Machine-learning estimates, not calculations

SiC [P63mc, #186], Cr diffusing interstitially, 4H, 3+ charge state / surrogate HSE06 / migration barrier: 3.21 eV